{"formula": "Al2CuO4", "sg": "P2", "xc": "ML-r2SCAN+U", "estimated energy gap [eV]": 1.7}